Estimates for ideal, clean interfaces

compound & theory & remark & work of separation [J/m²] \\
\hline
Pm-3m YPt3(100) on I4/mmm Ca4As2O(001) & ML-predicted r2SCAN+rVV10 & this method failed a lab check: work of separation & 1.99 \\
P-31c Ti3O(10-11) on Pm-3m YZn(110) & ML-predicted r2SCAN+rVV10 & - & 2.91 \\
Rh$_{2}$P(110)/Ir$_{2}$P(110) junction & ML-predicted r2SCAN+rVV10 & - & 4.69 \\
Al(111) on WO2(111) (tugarinovite structure) & ML-predicted r2SCAN+rVV10 & this method has passed no lab check, and failed one on pairs that react & 2.13 \\